Surrogate-model predictions

Task: estimate the ML-predicted r2SCAN+rVV10 result for orthorhombic LaRh(010)/orthorhombic LaOS(111) (remark: this method failed a lab check: work of separation).
Answer: separation work 1.8 J/m²

Q: What does ML-predicted r2SCAN+rVV10 give for P4/mbm YB4(100) on P4/mmm K2PtCl4(100) (remark: this method failed a lab check: work of separation)?
A: The separation work is 0.7 J/m².

Task: estimate the ML-predicted r2SCAN+rVV10 result for α-V3S(110)/hexagonal LaBr3(11-20) (remark: this method failed a lab check: work of separation).
Answer: separation work 0.8 J/m²

Task: estimate the ML-predicted r2SCAN+rVV10 result for Pm-3m NbRh3(110) on Fm-3m SnF3(110) (remark: this method failed a lab check: work of separation).
Answer: separation work 2.1 J/m²

Task: estimate the ML-predicted r2SCAN+rVV10 result for body-centered cubic Na(110)/tetragonal Pd4S(110).
Answer: separation work 1.9 J/m²

Q: What does ML-predicted r2SCAN+rVV10 give for Pm-3m ThTe(110) on P63/mmc Nb2AlC(10-10)?
A: The separation work is 1.9 J/m².

Q: What does ML-predicted r2SCAN+rVV10 give for hexagonal Co(0001)/cubic FeNi3(110)?
A: The separation work is 4.2 J/m².

Q: What does ML-predicted r2SCAN+rVV10 give for triclinic HfZrO4(110) [baddeleyite (110)]/rhombohedral LaCuO2(11-20)?
A: The separation work is 1.5 J/m².

Q: What does ML-predicted r2SCAN+rVV10 give for face-centered cubic Rh(100)/NaCl-type InTe(110)?
A: The separation work is 2.6 J/m².

Q: What does ML-predicted r2SCAN+rVV10 give for cubic Rb2PtCl6(111)/rhombohedral KErS2(0001)?
A: The separation work is 0.4 J/m².

Task: estimate the ML-predicted r2SCAN+rVV10 result for cubic SrN2O6(100)/pyrochlore La2Sn2O7(100).
Answer: separation work 0.8 J/m²

Task: estimate the ML-predicted r2SCAN+rVV10 result for monoclinic Nb6C5(11-1)/TiO2(101) [P42/mnm] (remark: this method failed a lab check: work of separation).
Answer: separation work 2.1 J/m²

Q: What does ML-predicted r2SCAN+rVV10 give for tetragonal Sn(110)/TiSi2(021) [Cmcm]?
A: The separation work is 1.5 J/m².

Q: What does ML-predicted r2SCAN+rVV10 give for Bi(0001) on TaN(001) (rock salt structure) (remark: this method has passed no lab check, and failed one on pairs that react)?
A: The ideal work of separation (W_sep) is 1 J/m².

Q: What does ML-predicted r2SCAN+rVV10 give for P4/mmm TaRu(110) on Pmmn CuTe(001)?
A: The separation work is 2 J/m².

Q: What does ML-predicted r2SCAN+rVV10 give for orthorhombic Cr3C2(001)/orthorhombic PtSi(101)?
A: The separation work is 3.6 J/m².

Task: estimate the ML-predicted r2SCAN+rVV10 result for orthorhombic PdGe(011)/orthorhombic Sr3As4(010) (remark: this method failed a lab check: work of separation).
Answer: separation work 1.1 J/m²

Task: estimate the ML-predicted r2SCAN+rVV10 result for Ti(0001) deposited on andalusite-type Al2SiO5(001) (remark: this method failed a lab check: a work of adhesion's change between two substrates).
Answer: ideal work of separation (W_sep) 2.2 J/m²

Q: What does ML-predicted r2SCAN+rVV10 give for Pmn21 WTe2(001) on Im-3m V(110)?
A: The separation work is 1.8 J/m².

Task: estimate the ML-predicted r2SCAN+rVV10 result for Im-3m Li(110) on P6422 TaSi2(0001).
Answer: separation work 2.1 J/m²

Task: estimate the ML-predicted r2SCAN+rVV10 result for tetragonal Nb4N5(100)/cubic spinel ZnAl2S4(100) (remark: this method failed a lab check: work of separation).
Answer: separation work 1.3 J/m²

Task: estimate the ML-predicted r2SCAN+rVV10 result for orthorhombic KCuO2(110)/tetragonal MgSiAs2(100).
Answer: separation work 1.2 J/m²

Task: estimate the ML-predicted r2SCAN+rVV10 result for cubic PtAl(111)/trigonal IrGe4(0001).
Answer: separation work 2.9 J/m²

Q: What does ML-predicted r2SCAN+rVV10 give for tetragonal Mo3B2(110)/trigonal MgCl2(0001) (remark: this method failed a lab check: work of separation)?
A: The separation work is 0.4 J/m².